Machine-learning estimates, not calculations

Crystal	Space group	Case	Theory	Remark	Result
monoclinic hafnium dioxide	-	hafnium-site iron paired with oxygen-site fluorine	estimated hybrid DFT (HSE06)	shallow levels aren't counted	transition level below conduction band (0/-1) 2.71 eV
germanium (Ge)	-	substitutional antimony paired with substitutional oxygen	ML-estimated hybrid DFT (HSE06)	shallow levels aren't counted	transition level above valence band (+1/-1) 0.51 eV
monoclinic ZrO2	P21/c	Zn on Zr's site next to interstitial O	ML-estimated hybrid DFT (HSE06)	shallow levels aren't counted	transition level above valence band (+1/0) 0.87 eV
aluminum nitride (AlN)	-	nitrogen-site carbon paired with an aluminum antisite on the nitrogen site	ML-estimated hybrid DFT (HSE06)	shallow levels aren't counted	transition level above valence band (+3/+1) 2.37 eV
rock-salt titanium monocarbide	-	fluorine diffusing interstitially	ML-DFT (r2SCAN)	-	migration barrier 2.72 eV
tungstenite (tungsten disulphide)	P6$_3$/mmc	interstitial fluorine paired with tungsten-site molybdenum	ML-estimated hybrid DFT (HSE06)	-	binding energy (positive if they attract) (Fermi level at mid-gap) -0.07 eV
fluorite-type nickel disilicide	-	migration of the Br$_\text{Si}$–V$_\text{Si}$ pair	estimated DFT (r2SCAN)	-	migration barrier 1.61 eV
4H-silicon carbide	-	vanadium diffusing interstitially, q=0	ML-predicted hybrid DFT (HSE06)	-	migration barrier 2.77 eV
C	Fd-3m	interstitial Ni next to interstitial Ni	ML-estimated hybrid DFT (HSE06)	-	binding energy (positive if they attract) (Fermi level at mid-gap) 1.03 eV
bixbyite In2O3	Ia-3	Be on In's site next to a vacancy of O	estimated hybrid DFT (HSE06)	shallow levels aren't counted	transition level above valence band (+2/+1) 0.52 eV
gallium(III) arsenide (GaAs)	-	arsenic-site carbon paired with gallium-site barium	surrogate hybrid DFT (HSE06)	-	binding energy (positive if they attract) (Ba_Ga(0) + C_As(-1) → Ba_Ga–C_As(-1)) 0.57 eV
theta-aluminium oxide	-	aluminum-site silicon paired with aluminum-site manganese	ML-estimated hybrid DFT (HSE06)	-	binding energy (positive if they attract) (Mn_Al(-1) + Si_Al(+1) → Mn_Al–Si_Al(0)) 0.67 eV
alpha-quartz SiO2	P3221	Al on Si's site next to Ca on Si's site	ML-hybrid DFT (HSE06)	shallow levels aren't counted	transition level above valence band (0/-1) 2.26 eV
cubic boron arsenide	F$\bar{4}$3m	boron vacancy paired with boron-site tin	surrogate hybrid DFT (HSE06)	shallow levels aren't counted	transition level above valence band (+1/0) 0.25 eV
zinc-blende ZnSe	F-43m	Mo on Zn's site next to interstitial N	estimated hybrid DFT (HSE06)	-	binding energy (positive if they attract) (between neutral defects) 1.35 eV
silicon (Si)	-	nitrogen diffusing interstitially, q=0	estimated DFT (r2SCAN)	-	migration barrier 1.14 eV
orthorhombic yttrium trifluoride	-	palladium diffusing interstitially, q=+1	ML-DFT (r2SCAN)	-	migration barrier 1.2 eV
monoclinic gallia	-	gallium-site zinc paired with gallium-site cadmium	ML-estimated hybrid DFT (HSE06)	-	binding energy (positive if they attract) (Cd_Ga(-1) + Zn_Ga(-1) → Cd_Ga–Zn_Ga(-2)) -0.39 eV
antiferrodistortive strontium titanium oxide	-	native oxygen interstitial paired with titanium-site tin	ML-hybrid DFT (HSE06)	-	binding energy (positive if they attract) (Fermi level at the conduction band's bottom) -0.03 eV
indium(III) phosphide (InP)	-	migration of the Cl$_\text{P}$–V$_\text{P}$ pair, q=+3	ML-estimated DFT (r2SCAN)	-	migration barrier 2.19 eV
HZO (HfZrO$_4$)	Pc	hafnium antisite on the zirconium site paired with zirconium-site beryllium, an ordered alloy	estimated hybrid DFT (HSE06)	-	binding energy (positive if they attract) (Be_Zr(-2) + Hf_Zr(0) → Be_Zr–Hf_Zr(-2)) 0.2 eV
rutile germanium oxide	-	germanium-site yttrium paired with germanium-site magnesium	surrogate hybrid DFT (HSE06)	shallow levels aren't counted	transition level above valence band (-2/-3) 2.03 eV
β-silicon nitride	-	interstitial beryllium paired with the nitrogen vacancy	surrogate hybrid DFT (HSE06)	shallow levels aren't counted	transition level below conduction band (-2/-3) 0.35 eV
gallium(III) nitride (GaN)	-	interstitial chlorine paired with gallium-site tantalum	ML-estimated hybrid DFT (HSE06)	-	binding energy (positive if they attract) (Ta_Ga(+1) + Cl_i(-1) → Ta_Ga–Cl_i(0)) 1.25 eV